* a-Te38Si33As29: ML-r²SCAN with HSE06's shift (remark: a learned potential made the glass; this method failed a lab check) estimated Tauc bandgap E_g 1.1 eV
* amorphous Al46Ge7Se47: ML-r²SCAN with HSE06's shift (remark: a learned potential made the glass; this method failed a lab check) estimated Tauc bandgap E_g 2.1 eV
* a-SiO2-Nb2O5-La2O3 (molar ratio 83:9.4:7.6): ML-r²SCAN with HSE06's shift (remark: a learned potential made the glass; this method failed a lab check) estimated Tauc bandgap E_g 4.9 eV
* amorphous Sc44B38Ba18 oxynitride with 38% N: ML-r²SCAN with HSE06's shift (remark: a learned potential made the glass; this method failed a lab check) estimated Tauc bandgap E_g 3.9 eV
* a-Y0.67Si0.25Hf0.08O0.67N0.67: ML-r²SCAN with HSE06's shift (remark: a learned potential made the glass; this method failed a lab check) estimated Tauc bandgap E_g 3.6 eV
* amorphous TiO2/GeO2-doped HfO2 (16 mol% TiO2 and 5 mol% GeO2): ML-r²SCAN with HSE06's shift (remark: a learned potential made the glass; this method failed a lab check) estimated Tauc bandgap E_g 4.4 eV
* amorphous Al80Ge12W8 oxide: ML-r²SCAN with HSE06's shift (remark: a learned potential made the glass; this method failed a lab check) estimated Tauc bandgap E_g 4.7 eV
* a-SnO2-Ga2O3-ZnO-HfO2 (molar ratio 46.2:18.3:26:9.5): ML-r²SCAN with HSE06's shift (remark: a learned potential made the glass; this method failed a lab check) estimated Tauc bandgap E_g 2.7 eV
* amorphous Na34P29Si28Ba9 oxide: ML-r²SCAN with HSE06's shift (remark: a learned potential made the glass; this method failed a lab check) estimated Tauc bandgap E_g 6.4 eV
* a-GeO2-SiO2 (40 mol% SiO2, balance GeO2): ML-r²SCAN with HSE06's shift (remark: a learned potential made the glass; this method failed a lab check) estimated Tauc bandgap E_g 5.4 eV
* a-Te57Ge25Sb18: ML-r²SCAN with HSE06's shift (remark: a learned potential made the glass; this method failed a lab check) estimated Tauc bandgap E_g 0.5 eV
* amorphous Nb2O5/Sc2O3-doped SiO2 (4.9 mol% Nb2O5 and 3.2 mol% Sc2O3): ML-r²SCAN with HSE06's shift (remark: a learned potential made the glass; this method failed a lab check) estimated Tauc bandgap E_g 5.1 eV